Output of a DFT surrogate for known or invented materials:

We ran ML-DFT-r2SCAN on TbMoCo₄ [F4̄3m, #216] (remark: 4f moments left out) and found that its magnetisation is 0.970 T.